{"compound": "a-As4Sb26S70 (at.%)", "method": "an ML model of a learned potential", "density [g/cm^3]": 3.54}
{"compound": "Ta3Ni4", "space_group": "I4/mmm", "method": "ML-r2SCAN", "plasma frequency [eV]": 3.79}
{"compound": "BaCuIn5", "space_group": "Cmmm", "method": "ML-r2SCAN", "formation energy per atom [eV/atom]": -0.28}
{"compound": "BaInAsO", "space_group": "P6_3mc", "method": "ML-r2SCAN", "high-frequency dielectric constant": 7.29}
{"compound": "MoTc4Ge3(110) surface", "space_group": "C2/m", "method": "ML-r2SCAN", "electron work function [eV]": 4.77}
{"compound": "LiO3", "space_group": "Imm2", "system": "(110) surface, from the bulk band edges", "method": "ML-HSE06", "ionization potential (IP) [eV]": 7.73}
{"compound": "I41/a SrMoO4(001) on P3221 SiO2(10-10)", "method": "ML-r2SCAN+rVV10", "remark": "this method failed a lab check", "W_sep [J m-2]": 2.36}
{"compound": "a-(SnO2)0.707(ZnO)0.207(In2O3)0.054(Sc2O3)0.033", "method": "ML-r2SCAN+rVV10", "remark": "a learned potential made the glass", "formation energy E_f [eV/atom]": -1.84}
{"compound": "SrMo(AsO4)2", "space_group": "C2/m", "method": "ML-HSE06", "high-frequency dielectric constant": 3.37}
{"compound": "Pnma SrRuO3(100) on Pnma Sb2S3(100), fit 2", "method": "ML-r2SCAN+rVV10 with HSE06 band edges", "remark": "this method failed a lab check", "ΦBn [eV]": 0.61}
{"compound": "N-terminated diamond(001)–La5Si3 interface", "method": "ML-r2SCAN", "interfacial energy [J m-2]": 1.68}
{"compound": "Cs3Zn7SnP7(010) surface", "space_group": "Imma", "method": "ML-r2SCAN", "ionization potential (IP) [eV]": 3.08}